Output of a DFT surrogate for possibly hypothetical materials.

- triclinic Ge1 O2 Zn1 in No. 1: ML-r²SCAN+U mean electron mass 0.91 m_e
- Ca2MnSbO6 in P1: ML-r²SCAN+U and HSE06 static permittivity 14.7
- trigonal In1 O6 Sc1 Te1(0001) surface in No. 163, from the bulk band edges: ML-HSE06 ionization energy 9.24 eV
- orthorhombic Al1 Ba3 Cl1 Se4 in No. 62: ML-r²SCAN+rVV10 hole mass 1.48 m_e
- cadmium(0001) on YLF(112): ML-r²SCAN+rVV10 with HSE06 band edges electron barrier 3.64 eV
- a-Ni31Sb16Se27Te26: ML-r²SCAN with HSE06's shift (remark: a learned potential made the glass; this method failed a lab check) predicted Tauc gap 1.27 eV
- tetragonal Ag1 Cd2 Ga1 Se4 in No. 121, platinum atom occupying a gallium lattice site: ML-r²SCAN+rVV10 with HSE06 band edges (remark: further charges may be stable) transition level above valence band (+1/0) 0.52 eV
- GdB6 on O-terminated diamond(110): ML-r²SCAN with HSE06 band edges (remark: this method failed a lab check; 4f levels left out) electron barrier 2.31 eV
- lithium iodide (100)/indium phosphide (111)B, fit 3: ML-r²SCAN+rVV10 with HSE06 band edges valence offset (film less substrate) -1.24 eV
- NiSn8 in I4/mmm, (301) surface: ML-RPBE adsorption energy of O by RPBE 0.72 eV
- MnGeO3 in P-1, Ge vacancy, in the growth that favours it most: ML-r²SCAN with HSE06 band edges (remark: further charges may be stable) formation energy with Fermi level in mid gap 3.45 eV
- monoclinic As1 Be2 P3 Si2 in No. 5, iron atom occupying a beryllium lattice site, at the allowed chemical potentials that minimize its formation energy: ML-r²SCAN with HSE06 band edges (remark: further charges may be stable) formation energy with Fermi level in mid gap 1.30 eV
- Al5Cu2Ag3PtRh3 in I4/mmm: ML-r2SCAN plasma frequency 5.34 eV
- monoclinic K2 S2 Se1 Th1 in No. 12: ML-HSE06 electronic permittivity 4.15
- Li2HfPd2Au in P4/mmm, (110) surface: ML-r2SCAN surface energy 1.11 J/m2
- orthorhombic As1 Ca1 Ge1 P1 in No. 24: ML-r²SCAN+rVV10 predicted band gap 1.15 eV
- Zn0.375Cd0.625S0.0625Se0.9375/AlAsSb (Sb content 50%) interface, (001) orientation, at the in-plane lattice constant of InAs: ML-HSE06 + spin-orbit coupling (remark: this method failed a lab check) hole barrier from the first layer into the second -0.88 eV
- triclinic N1 O8 Ti4 Y1 in No. 1: ML-GW (G0W0 from r²SCAN) predicted band gap 3.77 eV
- hexagonal In1 Se1 in No. 194, hydrogen interstitial, at the allowed chemical potentials that minimize its formation energy: ML-r²SCAN+rVV10 with HSE06 band edges (remark: further charges may be stable) formation energy with Fermi level in mid gap 1.68 eV
- cobalt contact on InGaP2(110): ML-r2SCAN interface energy 1.35 J/m²
- YInPt2Ge2 in Pmmm: ML-r2SCAN energy of formation -0.79 eV/atom
- zinc telluride/CdSTe (Te content 50%) interface, (110) orientation, at the in-plane lattice constant of InP: ML-HSE06 + spin-orbit coupling (remark: this method failed a lab check) electron barrier from the first layer into the second -1.12 eV
- Ca2ZnSc in Amm2: ML-r2SCAN plasma frequency 2.57 eV
- monoclinic Al7 Ga1 N8 in No. 8, nitrogen self-interstitial, at the allowed chemical potentials that minimize its formation energy: ML-r²SCAN with HSE06 band edges (remark: further charges may be stable) formation energy with Fermi level in mid gap 5.85 eV